Estimated by a model fitted to DFT

formula  method  remark  result
Rh(001)/B-terminated YB2(0001) stack  ML-r2SCAN+rVV10  this method has passed no lab check, and failed one on pairs that react  interfacial cleavage energy 6.26 J m⁻²
TaTe4(100) [P4/mcc] grown on KBr(100) [Fm-3m]  ML-r2SCAN+rVV10  this method failed a lab check: work of separation  work of separation (WoS) 0.2 J m⁻²
Pm-3m FeRh(110) on C2/c BiVO4(11-1)  ML-r2SCAN+rVV10  this method failed a lab check: work of separation  work of separation (WoS) 1.56 J m⁻²
P-3m1 Pd3P2S8(0001) on P63/mmc CaIn2P2(0001)  ML-r2SCAN+rVV10  -  work of separation (WoS) 0.56 J m⁻²